Surrogate-model predictions

We ran ML-HSE06 on a complex of substitutional As on the Hf sublattice and a Sr_Hf substitution in HfO2 (Pca21) and found that its pair binding energy (As_Hf(+1) + Sr_Hf(-2) → As_Hf–Sr_Hf(-1)) is 0.94 eV.
We ran surrogate HSE06 on Ga at an interstitial site as a nearest neighbour of As occupying one O site in β-Ga2O3 (remark: shallow levels aren't counted) and found that its energy of the +2/0 transition below the conduction band bottom is 0.18 eV.
We ran ML-predicted r2SCAN on N in interstitial configuration [-1] in Al2O3 (R-3c) (corundum) and found that its rate-limiting migration barrier is 1.86 eV.
We ran surrogate HSE06 on the Zn vacancy paired with the C_O substitutional defect at nearest-neighbour distance in wurtzite ZnO and found that its binding energy (positive if they attract) (C_O(+4) + v_Zn(0) → C_O–v_Zn(+4)) is 6.17 eV.
When the 1NN complex of a vacancy left by a missing N atom with an empty N lattice site in 2H-AlN is calculated with surrogate HSE06 (remark: shallow levels aren't counted), the ε(+4/+3) above the valence band maximum is 0.56 eV.
When interstitial Y in charge state +3 in rhombohedral LiTaO3 is calculated with ML-estimated HSE06, the energy barrier for diffusion (excluding formation) is 2.91 eV.
We ran ML-estimated HSE06 on the F_O-Sn_Ge pair in rutile GeO2 and found that its pair binding energy for a Fermi level at the conduction band's bottom is -0.04 eV.
When Al at a site normally held by Zr and the In-on-Zr substitution side by side in monoclinic ZrO2 is calculated with ML-estimated HSE06, the Fermi-level-dependent binding energy at the conduction band's bottom is 0.02 eV.
We ran surrogate r2SCAN on Ta_int^+4 in HfSiO4 (I41/amd) (zircon-type) and found that its migration enthalpy is 0.99 eV.
We ran ML-estimated HSE06 on a single Li atom replacing In and substitutional Mo on the In site side by side in zinc-blende InP and found that its binding energy in the neutral charge state is 2.31 eV.
We ran surrogate HSE06 on a complex of P at an O site and Ti replacing a Zn atom in InGaZnO4 (P2/m) (an ordered alloy) and found that its reaction energy gain for P_O(+1) + Ti_Zn(+2) → P_O–Ti_Zn(+3) is -0.44 eV.
We ran estimated r2SCAN on Si(F) diffusing via V(F) with charge 0 in fluorite CaF2 and found that its migration barrier is 2.03 eV.
When a Re_Ge substitution next to a silicon vacancy in zinc-blende SiGe (an ordered alloy) is calculated with ML-HSE06, the binding energy in the neutral charge state is 2.95 eV.
When Ba on the Mo site paired with Zr in place of one Mo atom in 2H-MoS2 (P63/mmc) is calculated with ML-estimated HSE06, the pair binding energy for a Fermi level at mid-gap is 0.21 eV.
We ran ML-HSE06 on a complex of Li on the Zn site and Mg substituting for Zn in zinc-blende ZnSe (F-43m) and found that its binding energy with pair and constituents neutral is 0.04 eV.
When one Ag atom in place of a host Si atom adjacent to one Ni atom in an interstitial position in silicon is calculated with ML-HSE06 (remark: shallow levels aren't counted), the location of ε(0/-1) above the valence band edge is 0.69 eV.
When a Cu_i interstitial beside Li substituting for Hf in Hf0.5Zr0.5O2 in hafnia's polar orthorhombic form, with Hf and Zr in alternate (001) planes is calculated with ML-predicted HSE06, the binding energy (attraction positive) for Li_Hf(-2) + Cu_i(+2) → Li_Hf–Cu_i(0) is 2.33 eV.
When the V_Al-Li_i complex in zinc-blende AlAs (F-43m) is calculated with estimated HSE06, the reaction energy gain for v_Al(-1) + Li_i(+1) → v_Al–Li_i(0) is 0.85 eV.
When the Cl_i-Fe_i complex in zinc-blende GaSb (F-43m) is calculated with ML-estimated HSE06, the binding energy (positive if they attract) (Cl_i(0) + Fe_i(0) → Cl_i–Fe_i(0)) is 0.46 eV.
When Cr(i)^+2 in rock-salt MgO is calculated with estimated r2SCAN, the activation energy for migration is 0.68 eV.
When the Ba_B-V_As complex in cubic BAs (F-43m) is calculated with estimated HSE06 (remark: shallow levels aren't counted), the location of ε(+2/+1) above the valence band edge is 0.1 eV.
When the Sc-on-Sn substitution and Nb on the Sn sublattice side by side in rutile SnO2 (P42/mnm) is calculated with ML-predicted HSE06, the binding energy associated with Nb_Sn(+1) + Sc_Sn(-1) → Nb_Sn–Sc_Sn(0) is 0.78 eV.
When a complex of fluorine at the carbon position and a vanadium interstitial defect in 4H-SiC is calculated with estimated HSE06 (remark: shallow levels aren't counted), the transition level ε(2+/3+) measured from the VBM is 0.63 eV.
We ran ML-HSE06 on a nearest-neighbor pair of an O atom at an interstitial site and a Zn vacancy in sphalerite (ZnS) and found that its complex binding energy for total charge -1 is 1.19 eV.
When one Si atom in place of a host In atom adjacent to an interstitial Co atom in bixbyite In2O3 (Ia-3) is calculated with ML-HSE06, the pair binding energy (Si_In(+1) + Co_i(+1) → Si_In–Co_i(+2)) is 0.16 eV.
We ran ML-estimated HSE06 on an extra, interstitial chromium atom beside substitutional beryllium on the carbon sublattice in diamond (C) and found that its binding energy with pair and constituents neutral is 7.97 eV.
We ran ML-HSE06 on N on O's site next to Zn on Al's site in rhombohedral LaAlO3 (R-3c) (remark: shallow levels aren't counted) and found that its depth of the +3/+2 level below the CBM is 4.5 eV.
We ran ML-estimated HSE06 on the nearest-neighbour configuration of substitutional Be on the W site and substitutional Nb on the W site in 2H-WSe2 (P63/mmc) and found that its binding energy (positive if they attract) (Fermi level at mid-gap) is -0.3 eV.
We ran ML-estimated HSE06 on interstitial C next to interstitial O in hexagonal La2O3 (remark: shallow levels aren't counted) and found that its transition level below conduction band (-2/-4) is 1.38 eV.
We ran ML-predicted r2SCAN on Se hopping via vacancies in Y3Al5O12 (Ia-3d) (garnet, on O's site, paired with a vacancy of O, charge +2) and found that its energy barrier for diffusion (excluding formation) is 2.12 eV.
We ran ML-HSE06 on a Cr atom at an interstitial site beside C replacing an O atom in tetragonal SrTiO3 (I4/mcm) (remark: shallow levels aren't counted) and found that its transition level for 0/-1 relative to the VBM is 2.82 eV.
We ran ML-predicted HSE06 on a complex of Ta in place of one Be atom and a Cu_i interstitial in wurtzite BeO (remark: shallow levels aren't counted) and found that its position of the 0/-1 level above the VBM is 7.65 eV.